ML estimates (not simulated directly):

[ML-PBE0] orthorhombic Si3O3N2 (#46): predicted energy gap = 7.2 eV
[an ML model of an optimally tuned hybrid with spin-orbit coupling] monoclinic ZnSc3Ga5TiO15 (#12): predicted energy gap = 5.2 eV
[ML-HSE06 hybrid DFT] hexagonal LiAcCrH6 (#187): predicted energy gap = 0.0 eV
[ML-HSE06 hybrid DFT] orthorhombic Y2NiSnSe6 (#60): predicted energy gap = 1.0 eV
[ML-HSE06 hybrid DFT] rhombohedral Y4In3 (#148): predicted energy gap = 0.0 eV
[ML-HSE06 hybrid DFT] K4La3YS8 (R-3m): predicted energy gap = 3.4 eV
[ML-HSEsol] tetragonal Na2GaFeTe4 (#121): predicted energy gap = 1.1 eV
[ML-HSEsol] orthorhombic CsDyCdSe3 (#63) (remark: 4f levels left out): predicted energy gap = 3.0 eV